Calculated results with some random noise added

Compound & Symmetry & System & Functional & Remark & Result \\
\hline
GaP & F-43m, No. 216 & migration of the Cr interstitial, zinc-blende, q=+1, unpaired electrons: 5 & approximate r2SCAN & - & barrier to long-range migration in three dimensions 0.81 eV \\
MgO & Fm-3m & Ag migration by the interstitial mechanism, rock-salt, charge +1 & approximate HSE06 & - & barrier to long-range migration in three dimensions 0.26 eV \\
GeO2 & P42/mnm, No. 136 & migration of the Mo interstitial, rutile, q=+5, unpaired electrons: 1 & approximate r2SCAN & r2SCAN's barrier changed by +0.49 eV from the smaller supercell to the larger, so it may not be converged in the cell's size & migration energy barrier along the [0 1 0] direction 2.91 eV \\
Y3Al5O12 & Ia-3d, No. 230 & migration of the Pd interstitial, garnet, q=0 & approximate r2SCAN & - & barrier to long-range migration in three dimensions 0.09 eV \\
TiO2 & I41/amd & Sn migration by the vacancy mechanism, anatase, on Ti's site, paired with a vacancy of Ti, charge -4 & approximate r2SCAN & The r2SCAN search in 96 sites also met a path whose top is at only about 2.1 eV & barrier to long-range migration in three dimensions 2.95 eV \\